Rough figures, taken from calculations and perturbed at random

monoclinic HfO2, interstitial Li by approximate HSE06 (remark: some electrons of Li_i(-1) may be the host's own) → position of the +1/-1 level above the VBM 5.53 eV